Learned estimates of DFT results (not first-principles results):

| Crystal | Space group | Case | Theory | Remark | Result |
|---|---|---|---|---|---|
| Sn2Sb4P3Cl9O17 | P21 | - | ML-r²SCAN | - | electronic permittivity 3.25 |
| C7H8ClNOZn | P212121 | - | ML-r2SCAN+rVV10 | - | formation energy -0.27 eV/atom |
| Sc2MgGe2(110) | Pn-3 | - | ML-r²SCAN | - | surface energy 1.25 J/m2 |
| Sr5YP3O14 | P3 | - | ML-r²SCAN | - | static dielectric constant 12.5 |
| amorphous Bi22.7Al19.1Ba2.7O35.5N20 | - | - | ML-r2SCAN+rVV10 | a learned potential made the glass | Young's modulus 75 GPa |
| Na5SiO3N | P21/m | - | ML-r²SCAN | - | estimated band gap 2.13 eV |
| amorphous Si23.3Y7.1B4.9O64.7 | - | - | ML-r2SCAN+rVV10 | a learned potential made the glass | formation energy -3.08 eV/atom |
| TiV3 | Fm-3m | (311) surface | ML-RPBE | - | adsorption energy of OH by RPBE -1.96 eV |
| MnNb2SnMo2O12 | P-1 | - | ML-r2SCAN+U | - | hole mass 5.8 m_e |
| C3H2KN5O5 | P21/c | - | ML-HSE06 | - | estimated band gap 3.35 eV |
| AlP/Cd0.8125Mg0.1875S0.4375Se0.5625 interface on GaSb(110) | - | - | ML-HSE06+SOC | this method failed a lab check | electron barrier from the first layer into the second -0.16 eV |
| ML antimonene contacted by Mg (10-10) | - | - | ML-r2SCAN+rVV10 with HSE06 band edges | this method failed a lab check | electron barrier 0.65 eV |